Formula	Space group	Theory	Remark	Result
CdFr4Sb2Cl12	R-3m	ML-r²SCAN+rVV10 and r²SCAN	-	wavenumber of the highest-lying longitudinal polar phonon 290 cm-1
amorphous Nb19As11Ge6Ga64	-	ML-r²SCAN+rVV10	a learned potential made the glass	average bond length 2.625 Å